# Neural-network predictions for possibly hypothetical materials (not simulated directly)

When a film of Sr(111) on Sr-terminated SrZrO3(101) (orthorhombic perovskite structure) is calculated with ML-r2SCAN+rVV10 (remark: this method failed a lab check), the reversible work per unit area to separate the interface into two free surfaces is 0.86 J m-2.

We ran ML-r2SCAN+rVV10 on hexagonal Zr(0001) grown on trigonal MgCl2(0001) (remark: this method failed a lab check) and found that its work per unit area to separate the interface into two free surfaces is 0.32 J m-2.

When the (221) surface of RuGe2Si (space group P4/mmm) is calculated with ML-r2SCAN+rVV10, the electron work function is 4.58 eV.

We ran ML-HSE06 on Cs3Rb2Sr3Mg2Sb5 (space group P1) and found that its predicted electronic band gap is 1.54 eV.

When Ba3Mn2IrO9 (space group R-3m) is calculated with ML-r2SCAN, the bulk elastic modulus is 116 GPa.

When a neutral selenium monovacancy in Al5P3Se3 (space group Pmm2) (Se-rich conditions) is calculated with ML-r2SCAN, the ΔEf is 2.74 eV.

We ran ML-r2SCAN+rVV10 on P6/mmm YSi2(11-20) on Cmce LaOS(110) (remark: this method failed a lab check) and found that its work per unit area to separate the interface into two free surfaces is 1.08 J m-2.

When lanthanum on the barium site in Ba4In2Te2Se5 (space group P4/mbm) is calculated with an ML model of the study of a defect (r2SCAN+rVV10, against HSE06's band edges, with one trapped carrier's self-interaction removed) (remark: further charges may be stable), the defect formation energy for a midgap Fermi level, minimized over the allowed atomic chemical potentials is 0.26 eV.